Wherever a method is named below, the value is a machine-learned estimate of what it would give, not a calculation or measurement. Some random noise has been added.

Checked the estimated r2SCAN meta-GGA minimum segregation energy (interface minus semiconductor interior, at the most favourable site) for S substituting for Si at the interface that SiGe(110) forms with Mn5Ge3 (remark: an idealized interface) and got -2.93 eV.
Note that the estimated r2SCAN meta-GGA bulk-to-interface segregation energy for interstitial Ta where Ni5Ga3 meets Si(111) (remark: an idealized interface) is -2.6 eV.
Within estimated r²SCAN+rVV10, the relaxed separation energy per unit area for Sn(100) on rock salt-type ZrN(001) with S at a dose of 7.6e14 cm^-2 where the two meet (remark: this method has passed no lab check, and failed one on pairs that react) comes to about 0.89 J/m².
The entry for N on O's site next to interstitial O in rutile GeO2 (P42/mnm) records the estimated HSE06 hybrid DFT complex binding energy for neutral defects (isolated defects minus complex) as 1.4 eV.
Our estimated HSE06 hybrid DFT estimate of the pair binding energy for neutral defects (isolated defects minus complex) for a pair made of a W dopant on a Hf site and Al in an interstitial position in ordered Hf0.5Zr0.5O2 (Pc, alloy in an ordered configuration) is about 3.5 eV.
For one Ga atom in place of a host Ge atom at the interface of Ge(110) with an overlayer of FeGe (remark: an idealized interface), the estimated r2SCAN meta-GGA interface segregation energy (referenced to the dopant inside the semiconductor, negative if the best interface site attracts it) is -0.2 eV.
